# Output of a DFT surrogate for known or invented materials (not first-principles results)

The (10-10) face of Ti3TaAl2 (#187) was studied in ML-r2SCAN+rVV10, where its workfunction equals 4.16 eV.

Within ML-DFT-r2SCAN, the (100) surface of Y2N (P42/mnm) is found to have a workfunction of 2.96 eV.

The (10-10) surface of Ca2Pb (P63/mmc) was studied in ML-DFT-r2SCAN, where its workfunction equals 2.68 eV.

The (10-1) face of Ca5Au2 (#15) was studied in ML-DFT-r2SCAN, where its workfunction equals 2.79 eV.

The (21-31) face of KGa2W6N9 (#174) was studied in ML-DFT-r2SCAN, where its workfunction equals 3.86 eV.

The (100) face of Ti3Ta2Si4 (#92) was studied in ML-DFT-r2SCAN, where its workfunction equals 4.26 eV.

The (10-1) face of LaZr12C2N6 (#10) was studied in ML-DFT-PBEsol, where its workfunction equals 3.06 eV.

The (10-10) face of Sn3TeS2 (#164) was studied in ML-DFT-r2SCAN, where its workfunction equals 4.11 eV.